{"compound": "tetragonal Cu2MgGeSe4", "space_group": "I-42m", "system": "(101) surface", "method": "ML-r2SCAN", "γ_surf [J m⁻²]": 0.48}
{"compound": "AlAsP (P fraction 0.25)–ZnS heterointerface on Zn0.375Mg0.625S(001)", "method": "ML-HSE06 + spin-orbit coupling", "remark": "this method failed a lab check", "band offset CBM(second layer) − CBM(first layer) [eV]": 0.20}